Neural-network predictions for materials that may not exist:

orthorhombic Mn₂GaFe₃Co₅B₃ (space group #36) was studied in ML-DFT (r2SCAN), where its magnetic polarization J equals 1.612 T. orthorhombic CaPd₅Au₆ (space group #65) was studied in ML-DFT (r2SCAN), where its position of the lowest plasmon resonance equals 18.6 eV.